1. Si0.09375Ge0.90625/ZnSe0.8125Te0.1875 on GaAs(001): ML-HSE06 + SOC (remark: this method failed a lab check) electron barrier from the first layer into the second 0.10 eV
2. InₓGa₁₋ₓAs (x = 0.6875)/InₓAl₁₋ₓP (x = 0.625) heterojunction grown on InAs₀.₀₂₅P₀.₉₇₅(110): ML-HSE06 + SOC (remark: this method failed a lab check) electron barrier from the first layer into the second 0.69 eV